{"formula": "CoIr2As", "sg": "Fm-3m", "xc": "ML-r2SCAN meta-GGA", "resistivity ρ at 300 K [μΩ·cm]": 33.3}